The (331) surface of Cu2HfAl (Fm-3m) was studied in ML-DFT-PBEsol, where its work function equals 4.22 eV.
a film of a-La$_{0.7}$Y$_{0.3}$O$_{1.29}$N$_{0.14}$ on GaN was studied in ML-r2SCAN with hybrid band edges (remark: a learned potential made the glass; this method failed a lab check), where its electron barrier equals 1.20 eV.
Be$_{7}$Bi$_{3}$Li$_{7}$Mg$_{6}$Sb$_{8}$ (P$\bar{3}$) was studied in ML-r2SCAN and r2SCAN+rVV10, where its electronic permittivity equals 11.4.
Ag$_{3}$Au$_{3}$In$_{2}$ (Pmmm) was studied in ML-DFT (r2SCAN), where its predicted band gap equals 0.00 eV.
Ga$_{2}$Ir$_{3}$Pd$_{3}$ (Pm) was studied in ML-DFT (r2SCAN), where its formation energy equals -0.27 eV per atom.
Within ML-r2SCAN+rVV10, BL SbS$_{2}$ (remark: this method failed a lab check) is found to have a work of separation of 0.318 J/m².
Within an ML model of a dielectric-dependent hybrid + SOC, the β-Al$_{1.25}$In$_{0.25}$Ga$_{0.5}$O$_{3}$/β-AlIn$_{x}$Ga$_{1-x}$O$_{3}$ (x = 0.5) heterojunction, ($\bar{2}$01) orientation, at the in-plane lattice constant of β-Al$_{1.25}$Ga$_{0.75}$O$_{3}$ (remark: this method failed a lab check) is found to have an electron barrier from the first layer into the second of -0.56 eV.
amorphous zirconium niobium silicon oxide (Nb/(Zr+Nb+Si) = 0.33, Si/(Zr+Nb+Si) = 0.2) was studied in ML-r2SCAN+rVV10 (remark: a learned potential made the glass), where its formation energy equals -3.22 eV/atom.
Pd4AgAu (Cmmm) was studied in ML-DFT (r2SCAN), where its predicted band gap equals 0.00 eV.
CNNbZr (P4/mmm) was studied in ML-DFT (r2SCAN), where its resistivity at 300 K equals 27.6 μΩ cm.
a Hf$_{3}$Rh$_{5}$ contact to GaAs(001) was studied in ML-r2SCAN with HSE06 band edges (remark: this method failed a lab check), where its electron barrier equals 0.57 eV.
A (110) slab of Al$_{2}$Ge$_{2}$O$_{7}$ (C2/m) (from the bulk band edges) was studied in ML-hybrid DFT (HSE06), where its ionization potential equals 9.16 eV.
the Cu(110)–WSe$_{2}$ monolayer interface was studied in ML-r2SCAN+rVV10, where its unrelaxed work of separation equals 0.89 J/m².
LaLuO3/PbSnO3 on BaSnO3(001) was studied in an ML model of a dielectric-dependent hybrid + SOC (remark: this method failed a lab check), where its hole barrier from the first layer into the second equals -0.13 eV.
Within ML-DFT (r2SCAN), MgSb$_{2}$ (Pna2$_{1}$) is found to have a bulk modulus of 33.6 GPa.
CaMg$_{14}$O$_{16}$Zn (P4/mmm) was studied in ML-hybrid DFT (HSE06), where its predicted band gap equals 5.53 eV.